Machine-learning estimates, not calculations

- hafnon (HfSiO$_{4}$), Mg-Sr pair (MgSi–SrSi): estimated HSE06 E$_{bind}$ ((Mg$_{Si}$–Sr$_{Si}$)$^{•}$ formed from Mg$_{Si}^{×}$ + Sr$_{Si}^{•}$, positive means attraction) 1.78 eV